The numbers that follow are not calculations or measurements: all are machine-learned estimates of what the specified method would give. Some random noise has been added.

The ML-predicted r2SCAN prediction for the interface segregation energy (lowest-energy interface site minus semiconductor bulk site) of a single nitrogen interstitial at the Ni<sub>3</sub>Sb/Si(111) interface (remark: an idealized interface) is -1.52 eV.
We consider substitutional selenium on the Si site at the interface between Ir and Si(110) (remark: an idealized interface), for which the ML-predicted r2SCAN segregation energy (minimum dopant energy over interface sites minus its energy within the semiconductor) is about -2.5 eV.
Within ML-predicted r2SCAN, the bulk-to-interface transfer energy (dopant energy at the best interface site minus that in the semiconductor) for Pt<sub>2</sub>Ge on Si(100) with the P_Si substitutional defect at the interface (remark: an idealized interface) comes to about -0.64 eV.
This section concerns one silver atom in an interstitial position at the interface between Al<sub>0.8</sub>Y<sub>0.2</sub>O<sub>1.5</sub> and Ge(100) (remark: an idealized interface; a learned potential made the glass), whose dopant segregation energy (positive if the dopant prefers the semiconductor interior to every interface site) in ML-predicted r2SCAN is -1.3 eV.
What does ML-predicted r2SCAN give for the segregation energy (energy change on moving the dopant from inside the semiconductor to its most stable interface site) of the C_i defect at the plane of contact between Gd<sub>3</sub>Si<sub>5</sub> (AlB2 type with ordered vacancies) and Ge(111) (remark: an idealized interface)? -3.3 eV.
The segregation energy (dopant energy at the best interface site minus that inside the semiconductor) for one boron atom in an interstitial position at the plane of contact between YSi (CrB type) and SiGe(110) (remark: an idealized interface), according to ML-predicted r2SCAN, is -1.4 eV.
The ML-predicted r2SCAN result for the bulk-to-interface transfer energy (dopant energy at the best interface site minus that in the semiconductor) of the antimony-on-Si substitution at the boundary between Si(100) and a film of TiRu (remark: an idealized interface) is -0.6 eV.
Method: ML-predicted r2SCAN; property: best-site segregation energy; structure: an interstitial sodium atom where Mg (hcp) meets Si(110) (remark: an idealized interface); value: about -0.8 eV.
Q: What is the ML-predicted r2SCAN interfacial segregation energy (energy at the preferred interface site, taking the semiconductor interior as zero) for one manganese atom in an interstitial position at the interface between Ca<sub>5</sub>Ge<sub>3</sub> and Si(110) (remark: an idealized interface)? A: about -1.3 eV.
The value we adopt for the ML-predicted r2SCAN segregation energy of antimony on a host lattice site at the interface that Si(111) forms with V<sub>3</sub>Pd (relaxed from COD 1523039) (remark: an idealized interface) is -0.5 eV.
